ML-r²SCAN+rVV10 with HSE06 band edges predicts that P_Si in Ag1 Cd1 Cu1 Si1 Te4 (I-4) (remark: further charges may be stable) has a (-/0) level relative to the valence band maximum of 0.93 eV.

ML-HSE06 predicts that V_Nb in Nb2 O5 (P2_1/m) (remark: further charges may be stable) has a (-/0) level relative to the valence band maximum of 1.71 eV.

ML-r²SCAN with HSE06 band edges predicts that Al_O in diopside-type CaMgGe2O6 (remark: further charges may be stable) has a (-/0) level relative to the valence band maximum of 3.87 eV.

ML-DD-RSH-CAM gives H_i in Ca1 Ge1 Mg1 (Pnma) (remark: further charges may be stable) a (-/0) level relative to the valence band maximum of 0.00 eV.

ML-r²SCAN with HSE06 band edges gives Co_Sn in Ni1 Sn1 Zr1 (F-43m) (remark: further charges may be stable) a (-/0) level relative to the valence band maximum of 0.25 eV.

ML-HSE06 predicts that N on S's site in LiNbSeS (Pnma) (remark: further charges may be stable) has a (-/0) level relative to the valence band maximum of 0.05 eV.

ML-r²SCAN with HSE06 band edges predicts that H_i in Cu4 P10 Sn1 (R3m) (remark: further charges may be stable) has a (-/0) level relative to the valence band maximum of 1.05 eV.

ML-r²SCAN with HSE06 band edges gives Ti_Ir in F6 Ir1 Tl3 (Immm) (remark: further charges may be stable) a (-/0) level relative to the valence band maximum of 2.87 eV.

ML-r²SCAN with HSE06 band edges predicts that Ni_Zn in P2 S6 Zn1 (C2/c) (remark: further charges may be stable) has a (-/0) level relative to the valence band maximum of 2.12 eV.

ML-r2SCAN gives Co_Al in Al1 N1 (P6_3mc) (remark: further charges may be stable) a (-/0) level relative to the valence band maximum of 2.44 eV.

ML-r²SCAN with HSE06 band edges predicts that N on O's site in CaSb2O6 (P-31m) (remark: further charges may be stable) has a (-/0) level relative to the valence band maximum of 3.14 eV.

ML-HSE06 predicts that S_P in Ba1 P2 Zn2 (P-3m1) (remark: further charges may be stable) has a (-/0) level relative to the valence band maximum of 1.25 eV.